Estimates, from a fitted model

# ML-estimated lattice parameter [Å]; ML-estimated shear modulus [GPa]; ML-estimated volume modulus [GPa]
I4₁32 Ce₃IrBr₃ is 12.63 16.9 38.5
P213 Ni0.9Co0.1Sb0.77As0.18Bi0.05S is 7.04 50 96
I4/mmm PrPt₂B₂ is 4.142 56 172
R-3 FeH₆C₅O₄ is 10.61 8.9 16.9
P4/nmm LaAg₀.₉Au₀.₁Sb₂ is 4.410 33.4 71
P6₃mc IrC is 3.014 122 286
P6₃/mmc K₃InSi₂O₇ is 6.58 36.8 76
P-3m1 BaCd₂Bi₂ is 4.906 16.9 36.8
P4/nmm BaMgGdF is 4.580 18.6 33.6
F-43m Nd₄.₁₆CoMg₀.₈₄ is 14.13 16.8 43.0
P4/mbm Te₃P₂ is 5.345 16.4 25.8
Fm-3m AsCuNiPt is 5.612 37.2 160
I4/m Rb₁.₅₆Ti₇.₆Ni₀.₄O₁₆ is 10.72 60 138
P-62m ErGaAu is 7.25 53 109
P6₃/mmc Ru₂CrSi is 5.257 142 257
R-3m NdNi₁₂B₆ is 9.04 98 199